C8H16CaO9P2 [C2/c] by ML-r2SCAN → mean lattice thermal conductivity with one isotope of each element at 300 K by the Boltzmann equation in r2SCAN 1.43 W/(m K)